ML-r2SCAN meta-GGA gives the PtGa₂/Si(111) contact an interface energy of 0.56 J/m².

ML-r2SCAN meta-GGA gives the NbO/ZnO(0001) contact an interface energy of -3.16 J/m².

ML-r2SCAN meta-GGA predicts that the Dy/SiGe(100) contact has an interface energy of -2.53 J/m².

ML-r2SCAN meta-GGA predicts that the HfPd₃/CdZnTe₂(001) contact has an interface energy of 1.08 J/m².

ML-r2SCAN meta-GGA gives the IrSi/AlGaSb₂(110) contact an interface energy of 0.87 J/m².

ML-r2SCAN meta-GGA predicts that the AuZn/AlGaN₂(000-1) contact has an interface energy of 1.49 J/m².

ML-r2SCAN meta-GGA predicts that the VAu₂/InP(110) contact has an interface energy of 0.65 J/m².

ML-r2SCAN meta-GGA predicts that the Sb/AlN(000-1) contact has an interface energy of 1.94 J/m².

ML-r2SCAN meta-GGA predicts that the ScB₁₂/Si(110) contact, with segregated Ti has an interface energy of 0.50 J/m².

ML-r2SCAN meta-GGA predicts that Zr3Ir on β-Ga2O3(-201) has an interface energy of -4.32 J/m².

ML-r2SCAN meta-GGA gives the TaRu/ZnO(000-1) contact an interface energy of -1.31 J/m².

ML-r2SCAN meta-GGA gives the YZn/InP(100) contact an interface energy of -1.52 J/m².

ML-r2SCAN meta-GGA gives the ZrRu/GaSb(100) contact an interface energy of 0.65 J/m².

ML-r2SCAN meta-GGA gives the PtPb₄/AlGaAs₂(110) contact an interface energy of 0.70 J/m².

ML-r2SCAN meta-GGA gives the TiGe₂/AlGaSb₂(001) contact an interface energy of 1.07 J/m².

ML-r2SCAN meta-GGA predicts that the PdGa/AlN(0001) contact has an interface energy of 2.05 J/m².

ML-r2SCAN meta-GGA gives LaPb3 on GaN(10-10) an interface energy of 0.60 J/m².

ML-r2SCAN meta-GGA gives the V₂AlC/AlGaSb₂(110) contact an interface energy of 1.09 J/m².

ML-r2SCAN meta-GGA gives the VPd₃/BeTe(110) contact an interface energy of 0.58 J/m².

ML-r2SCAN meta-GGA gives ScNi on InAs(001) an interface energy of -0.53 J/m².

ML-r2SCAN meta-GGA predicts that the Ti₂AlC/AlGaN₂(10-10) contact has an interface energy of -1.28 J/m².

ML-r2SCAN meta-GGA gives the ReSi/BP(001) contact an interface energy of 1.62 J/m².

ML-r2SCAN meta-GGA gives the Co₂Si/CdS(0001) contact an interface energy of 1.36 J/m².

ML-r2SCAN meta-GGA predicts that the PdIn/β-Ga₂O₃(100) contact has an interface energy of 1.21 J/m².

ML-r2SCAN meta-GGA predicts that the PdIn/InGaAs₂(001) contact has an interface energy of 0.84 J/m².

ML-r2SCAN meta-GGA predicts that the NiSi₂/InGaP₂(001) contact has an interface energy of 0.66 J/m².

ML-r2SCAN meta-GGA predicts that the TiIr/Ga₂AsSb(001) contact has an interface energy of 0.76 J/m².

ML-r2SCAN meta-GGA predicts that the Hf₅Si₃/c-BN(110) contact has an interface energy of 3.16 J/m².

ML-r2SCAN meta-GGA gives the MgRh/Ga₂AsP(001) contact an interface energy of 0.12 J/m².

ML-r2SCAN meta-GGA gives the RhGa/Ge(110) contact an interface energy of 0.75 J/m².

ML-r2SCAN meta-GGA predicts that the Cu₂As/Ga₂AsP(001) contact has an interface energy of 0.55 J/m².

ML-r2SCAN meta-GGA gives the ScP/ZnO(10-10) contact an interface energy of -1.31 J/m².